Compound, Symmetry, Case, Theory, E_sol relative to the pure solute element [eV]
Mg, Im-3m, dilute limit of Ti doping, ML-r2SCAN, 0.8
Ta, Im-3m, dilute Ge solute, ML-r2SCAN, -0.6